README: all listed values are machine-learned estimates of what the stated method would give and should not be cited as calculations or measurements. Some random noise has been added.

Surrogate HSE06 predicts the binding energy of the added interstitial for interstitial Fe held at a vacancy decorated with four N on adjacent substitutional sites in Si (remark: all defects neutral) to be 0.7 eV.
We consider the nearest-neighbour configuration of the H interstitial and a single Ta atom replacing Si in Si, for which the surrogate HSE06 neutral complex binding energy is 1.37 eV.
Surrogate HSE06 puts the interstitial trapping energy for the Ni interstitial held at a single In2V defect in Si (Fd-3m) (remark: all defects neutral) at 2.14 eV.
Using surrogate HSE06, we find that the binding energy (separated minus paired, all defects neutral) for the Ru interstitial as a nearest neighbour of an extra Co atom between lattice sites in silicon is 1.4 eV.
This section concerns a substitutional Ca atom and an interstitial Zn atom in adjacent positions in the germanium lattice, whose binding energy (energy released when two neutral defects form a neutral pair) in surrogate HSE06 is 2.3 eV.
Evaluating the incremental interstitial binding energy for the defect in germanium made by adding an extra Zr atom between lattice sites to a cluster of two Bi substituted next to a vacancy (remark: all defects neutral) with surrogate HSE06 gives 1.9 eV.
Applied to interstitial Ta with Br on the Ge sublattice as its nearest neighbour in Ge, surrogate HSE06 gives the pair binding energy (neutral charge states, negative if unbound) as 1.9 eV.
Checked the surrogate HSE06 defect-pair binding energy for SiGe, ordered as zinc blende (the real alloy is random) containing Pd occupying one Ge site and the Sn-on-Si substitution as nearest neighbours (remark: all defects neutral) and got about 0.6 eV.
Surrogate HSE06 interstitial binding energy (relative to the existing neutral cluster and a distant neutral interstitial, positive if bound) for interstitial Al bound to the dopant-decorated vacancy BiV in Ge (Fd-3m): 4.5 eV.
The table lists the surrogate HSE06 binding energy (separated minus paired, all defects neutral) for the nearest-neighbour configuration of Mn on the Ge sublattice and the Na_i defect in SiGe, ordered as zinc blende (the real alloy is random) as 1.3 eV.
Note that the surrogate HSE06 pair dissociation energy (energy needed to split the neutral pair into isolated neutral defects) for a complex of the W interstitial and Zr substituting for Ge at nearest-neighbour separation in Ge (Fd-3m) is 1.8 eV.
Modelling a single Zn2Si2V defect in Ge with surrogate HSE06, one finds that the total association energy (energy released when the vacancy and all dopants come together, all species neutral) is 1.8 eV.
The pair binding energy (energy of the isolated neutral defects minus that of the neutral pair) for interstitial Co and Re on a host lattice site in adjacent positions in the germanium lattice, according to surrogate HSE06, is about 1.5 eV.
Turning to a vacancy decorated with three P and one Mg on adjacent substitutional sites in Ge, the surrogate HSE06 total binding energy (energy released on assembling the neutral cluster from isolated neutral defects) amounts to 6.2 eV.
Question: For the 1NN complex of one H atom in an interstitial position with substitutional C on the Si site in SiGe, ordered as zinc blende (the real alloy is random), what is the defect binding energy (pair and separate parts all uncharged, positive means bound) in surrogate HSE06? Answer: 1.5 eV.
Going by surrogate HSE06, the pair dissociation energy (energy needed to split the neutral pair into isolated neutral defects) for the Co interstitial immediately neighbouring an interstitial Cu atom in Si (Fd-3m) should be 0.7 eV.
